Surrogate-model predictions

hexagonal TaB2(10-11)/perovskite YCrO3(100) interface | ML-r2SCAN+rVV10 (remark: this method failed a lab check: work of separation) | ideal work of separation (W_sep): 1.74 J m⁻²
I4/m Nb5Te4(110) on Im-3m V(110) | ML-r2SCAN+rVV10 | ideal work of separation (W_sep): 2.37 J m⁻²
TiSi2(021) [Cmcm]/cubic CoSi(110) interface | ML-r2SCAN+rVV10 | ideal work of separation (W_sep): 2.72 J m⁻²
fcc Pd(110)/rhombohedral RbHoS2(0001) interface | ML-r2SCAN+rVV10 (remark: this method failed a lab check: work of separation) | ideal work of separation (W_sep): 0.52 J m⁻²
monoclinic Cu2SiS3(010)/cubic BN(110) interface | ML-r2SCAN+rVV10 | ideal work of separation (W_sep): 1.04 J m⁻²
Pn-3m Ag2O(100) on R-3m MgAl2Se4(0001) | ML-r2SCAN+rVV10 | ideal work of separation (W_sep): 0.55 J m⁻²
Fd-3m LiZn(110) on Pm-3n Nb3Sn(110) | ML-r2SCAN+rVV10 | ideal work of separation (W_sep): 2.91 J m⁻²
rhombohedral AgScO2(01-12)/orthorhombic LaAsTe(101) interface | ML-r2SCAN+rVV10 | ideal work of separation (W_sep): 0.87 J m⁻²